Values estimated by a neural network for possibly hypothetical materials

| compound | symmetry | functional | result |
|---|---|---|---|
| V₂MnLaBa₄Te₄O₈ | R3m | ML-DFT-r2SCAN | Drude plasma frequency 1.08 eV |
| Hf8Zr21Sc3Ga16 | I-4m2 | ML-DFT-r2SCAN | Drude plasma frequency 1.85 eV |
| Pb₆Rh₃Bi₁₀Ba₃Se₅ | Pmm2 | ML-DFT-r2SCAN | Drude plasma frequency 2.05 eV |
| CaY₈Sn₁₄P₄Rh₂ | Fm3̄m | ML-DFT-r2SCAN | Drude plasma frequency 2.53 eV |
| scandium iridium phosphide Sc₃IrP₂ | Cmmm | ML-DFT-r2SCAN | Drude plasma frequency 2.73 eV |
| hafnium titanium iron boride HfTiFe₅B₄ | Cm | ML-DFT-r2SCAN | Drude plasma frequency 2.43 eV |
| Ba₂Ni₂Pt intermetallic | Cm | ML-DFT-r2SCAN | Drude plasma frequency 2.29 eV |
| MgOs₂ intermetallic | I4₁/amd | ML-r2SCAN+rVV10, from the Fermi surface | average Drude plasma frequency 4.42 eV |